Machine-learned estimates follow: all values approximate what the named method would give, and none is a calculation or measurement. Some random noise has been added.

We consider N on the Ge sublattice placed at the PtGe2 (CaCl2 type)-on-Ge(111) interface (remark: an idealized interface), for which the estimated r2SCAN dopant segregation energy (best interface site relative to the semiconductor interior, negative if the interface is preferred) is about -2.19 eV.
For the segregation energy per dopant atom of Mg on a host lattice site where TiB2 (AlB2 type) meets Ge(001) (remark: an idealized interface), estimated r2SCAN yields -2.0 eV.
What does estimated r2SCAN give for the interface segregation energy (lowest-energy interface site minus semiconductor bulk site) of an interstitial S atom at the Ni3Sn4 (relaxed from COD 2106093)/Ge(110) interface (remark: an idealized interface)? -3.4 eV.
As for the HfGe/SiGe(001) heterointerface hosting the Hf interstitial (remark: an idealized interface), the best-site segregation energy (interface minus semiconductor interior) with estimated r2SCAN comes out at -2.9 eV.
The entry for substitutional Se on the Si site where Ba meets SiGe(110) (remark: an idealized interface) records the estimated r2SCAN interface segregation energy (referenced to the dopant inside the semiconductor, negative if the best interface site attracts it) as about -3.16 eV.
Estimated solute segregation energy (energy with the dopant at its preferred interface site less that with it in the semiconductor) for TiIr on Si(110) with substitutional Be at the interface (remark: an idealized interface) (estimated r2SCAN): -2.04 eV.
The estimated r2SCAN prediction for the interface segregation energy (lowest-energy interface site minus semiconductor bulk site) of the amorphous Tm0.7Al0.3O0.91N0.39/SiGe3(001) interface with Bi substituting for Si (remark: an idealized interface; a learned potential made the glass) is -1.6 eV.
For reference, the estimated r2SCAN segregation energy (best interface site versus semiconductor bulk, negative values favour pile-up) for Au at an interstitial site at the interface of NiSi2 on SiGe(001) (remark: an idealized interface) is about -2.8 eV.
This section concerns an extra Al atom between lattice sites at an interface site in the PdGa5 (relaxed from COD 1522867)/Si(001) stack (remark: an idealized interface), whose segregation energy (minimum dopant energy over interface sites minus its energy within the semiconductor) in estimated r2SCAN is about -2.7 eV.
Method: estimated r2SCAN; property: interfacial segregation energy; structure: one B atom in place of a host Si atom located at the Si(110)/Mo2C boundary (remark: an idealized interface); value: -0.5 eV.
The value we adopt for the estimated r2SCAN bulk-to-interface segregation energy of the C_Ge substitutional defect at the junction of Ni2Si (Co2Si type) and Ge(111) (remark: an idealized interface) is -0.21 eV.
The short answer is that the estimated r2SCAN segregation energy per dopant atom for one Pd atom in an interstitial position at the junction of YGa6 (relaxed from COD 1523759) and Ge(001) (remark: an idealized interface) is -1.7 eV.
The entry for S occupying one Ge site at the junction of Yb3Ge5 and Ge(111) (remark: an idealized interface) records the estimated r2SCAN segregation energy (negative when the best interface site is more stable than a site inside the semiconductor) as about -1.8 eV.
The table lists the estimated r2SCAN best-site segregation energy for the amorphous Ho2Si2O7/Si(001) interface with the Zr_i defect (remark: an idealized interface; a learned potential made the glass) as about -5.97 eV.
With estimated r2SCAN, the bulk-to-interface segregation energy for the Ni interstitial where Mo2C meets Si(110) (remark: an idealized interface) is -1.5 eV.
Estimated r2SCAN puts the segregation energy (minimum dopant energy over interface sites minus its energy within the semiconductor) for an interface between VCoSi and Si(111) containing substitutional Al on the Si site (remark: an idealized interface) at -1.68 eV.
The estimated r2SCAN result for the solute segregation energy (energy with the dopant at its preferred interface site less that with it in the semiconductor) of interstitial Sc at the YGa6/Ge(001) interface (remark: an idealized interface) is -1.6 eV.
